ML-HSE gives Ti2MnTc4W2O18 in P-1 an estimated band gap Eg of 1.60 eV.